Neural-network predictions for materials that may not exist (not first-principles results).

compound, symmetry, system, method, remark, result
Co2Mn4O11, #15, -, ML-HSE06, -, optical permittivity ε_opt 7.44
c-BN (001) covered by Hf5Si3, -, -, ML-r2SCAN, -, interface energy E_int 3.24 J/m²
Sm2O3, C2/m, -, ML-PBEsol, 4f levels left out, estimated VBM–CBM gap 3.76 eV
tetragonal AlInP2 (100) [zincblende (110)]/monoclinic TaON (100) heterojunction, -, -, ML-r2SCAN+rVV10 with HSE06 band edges, -, band offset VBM(film) − VBM(substrate) 1.83 eV
"crystalline Ta3HfN4/a-HfO2, interfacial oxygen 2 nm⁻²", -, -, ML-r2SCAN, a learned potential made the glass; this method failed a lab check, effective work function 4.98 eV
"melt-quenched amorphous As-Ga-Se-S-Ge (26 at.% Ga, 19 at.% Se, 16 at.% S and 8 at.% Ge, balance As)", -, -, an ML model of a learned potential, -, density 4.36 g cm⁻³
ErCu4Al8, P4/n, (112) surface, ML-r2SCAN, -, WF 4.24 eV
amorphous Al56La22Si11Ti11 oxide, -, -, ML-HSE06, a learned potential made the glass, estimated band gap including tail states 4.85 eV
Al6In8Ga4Cu9, #12, -, ML-r2SCAN, -, incompressibility 82 GPa
melt-quenched amorphous strontium yttrium silicon magnesium oxide (Sr0.4Y0.32Si0.21Mg0.07O1.37), -, -, ML-r2SCAN, a learned potential made the glass, formation energy per atom -3.32 eV per atom
La2Ag5Zn5 (010) surface, #47, -, ML-r2SCAN, -, γ_surf 1.07 J/m²
"P63/mmc Ti(0001) on Fm-3m NaCl(100), fit 2", -, -, ML-r2SCAN+rVV10 with HSE06 band edges, this method failed a lab check, n-SBH 0.99 eV
K3NiNp2O9, #164, -, ML-r2SCAN+U, -, incompressibility 112 GPa
Ba2LuGaSnS3 (201) surface, #129, -, ML-r2SCAN, -, WF 3.00 eV
CsF, P63/mmc, "(10-10) surface, from the bulk band edges", ML-r2SCAN, -, valence band maximum below the vacuum level 5.55 eV
La4TlAg2PbC2Cl13, #156, -, ML-HSE06, -, estimated VBM–CBM gap 2.86 eV
monoclinic PrNbO4 (010)/orthorhombic BeSiN2 (010) heterojunction, -, -, ML-r2SCAN+rVV10 with HSE06 band edges, 4f levels left out, band offset VBM(film) − VBM(substrate) -1.39 eV
c-BN (110) covered by BePd, -, -, ML-r2SCAN with HSE06 band edges, this method failed a lab check, n-SBH 2.69 eV
BiSbTe3, #10, H interstitial, "an ML model of the study of a defect (r2SCAN+rVV10, against HSE06's band edges)", further charges may be stable, ΔEf of the defect at midgap under optimal growth conditions for its formation 1.64 eV
AlGaAs2 (001) covered by Y5Si3, -, -, ML-r2SCAN with HSE06 band edges, this method failed a lab check, n-SBH 0.53 eV
melt-quenched amorphous Si23.2In9.6La7.2O36.6N23.4, -, -, ML-r2SCAN, a learned potential made the glass, formation energy per atom -2.15 eV per atom
Lu3TaO7, #63, -, ML-r2SCAN, -, incompressibility 175 GPa
MnZn7AgSbTe10, #11, "Zn monovacancy, in the growth that favours it most", ML-r2SCAN+rVV10 with HSE06 band edges, further charges may be stable, formation energy with the Fermi level at midgap 0.07 eV
amorphous La94Hf6 oxide, -, -, ML-r2SCAN+rVV10, a learned potential made the glass, modulus of elasticity in tension 79 GPa